- NiC in #62, $\mathrm{V_{C}}$ migration, path: the easiest: ML-r2SCAN on a learned potential's paths migration barrier 1.33 eV
- IrIn$_2$ZnO$_6$ in #146, $\mathrm{V_{Zn}}$ migration, ion charge: 2, path: the easiest: ML-HSE06 on a learned potential's paths migration barrier 1.70 eV